Rough figures, taken from calculations and perturbed at random

ferroelectric orthorhombic HfO2, Sr at a Hf site next to Ti substituting for Hf by approximate HSE06 → pair binding energy (Sr_Hf(-2) + Ti_Hf(0) → Sr_Hf–Ti_Hf(-2)) 0.04 eV